Estimates, from a fitted model

For each compound: ML-estimated thermal conductivity [W/(m K)]; ML-estimated rigidity modulus [GPa]; ML-estimated Young's modulus [GPa]; ML-estimated mean atomic volume [Å³]
ScCoAs2: 10.8 57 147 16.36
SnHg6As4I6: 0.417 11 28.6 31.7
Mn4Si3Mo2O14: 3.12 56 142 11.25
Al0.85B0.15N [No. 186]: 11.0 130 324 9.96
Cu3NbS3.63Se0.37: 3.01 26 64 20.4
P2S4O [No. 136]: 2.57 8.0 19.7 24.1
V2PdS6: 12.6 25 61 17.66
CaBe2Sb2 [P-3m1]: 7.5 32 77 21.8
Cs3NbS3.89Se0.11: 0.69 7.1 18.3 36.0
In0.89Bi0.11: 23.0 7.6 21.3 27.0
EuTe3: 11.9 21 50 30.7
Na3In9HgS16: 1.30 22 57 21.9
KMg4As3: 3.23 20 48.8 25.0
ZrF6: 2.56 15 35.5 14.49
GeHgKSe3: 0.450 11 27.9 28.9
Na3Sr3InP4: 1.75 24 60 26.2